ML estimates for real and hypothetical materials (not first-principles results):

an AlP/InₓGa₁₋ₓP (x = 0.75) heterostructure, coherently strained to (001)-oriented Al₀.₃₁₂₅Ga₀.₆₈₇₅As was studied in ML-HSE06 + spin-orbit coupling (remark: this method failed a lab check), where its valence band lineup (AlP measured from In₀.₇₅Ga₀.₂₅P) equals -0.49 eV.